Learned estimates of DFT results for known or invented materials.

Compound  Space group  Method  Result
La3AgSiS7  P63  ML-r²SCAN  infrared intensity sum 5227 km/mol
GaAu2Ba2  C2/m, #12  ML-r²SCAN  solar absorptance at zero transmittance 42.9 %